Machine-learning estimates, not calculations

{"compound": "zinc-blende GaSb", "system": "1NN complex of a single Cl interstitial with the Al_Ga substitutional defect", "method": "ML-HSE06", "remark": "shallow levels aren't counted", "charge transition level (+1/-1) below the conduction band minimum [eV]": 0.38}
{"compound": "rutile GeO2", "system": "Li on Ge's site next to a vacancy of O", "method": "surrogate HSE06", "fixed-charge binding energy (q = 0) [eV]": 2.79}
{"compound": "zinc-blende GaP", "space_group": "F-43m", "system": "Li in place of one Ga atom paired with a vacancy on the Ga site", "method": "surrogate HSE06", "remark": "shallow levels aren't counted", "transition level above valence band (-1/-2) [eV]": 0.95}
{"compound": "4H-SiC", "space_group": "P63mc", "system": "C_Si substitutional defect paired with one As atom in place of a host C atom at nearest-neighbour distance", "method": "ML-HSE06", "Fermi-level-dependent binding energy at the conduction band's bottom [eV]": 1.47}
{"compound": "α-Al2O3", "system": "Ca at an Al site next to interstitial Cr", "method": "ML-HSE06", "remark": "shallow levels aren't counted", "transition level below conduction band (+3/+2) [eV]": 7.91}
{"compound": "C", "space_group": "Fd-3m", "system": "1NN complex of a single H interstitial with interstitial Li", "method": "estimated HSE06", "energy lowering upon pairing, H_i(-1) + Li_i(+1) → H_i–Li_i(0) [eV]": 3.09}
{"compound": "monoclinic HfO2", "space_group": "P21/c", "system": "Br on O's site next to interstitial H", "method": "ML-predicted HSE06", "remark": "shallow levels aren't counted", "position of the +2/0 level above the VBM [eV]": 3.78}
{"compound": "zinc-blende GaAs", "system": "complex of copper at a gallium site and substitutional titanium on the gallium sublattice", "method": "ML-HSE06", "remark": "shallow levels aren't counted", "transition level above valence band (-1/-2) [eV]": 1.24}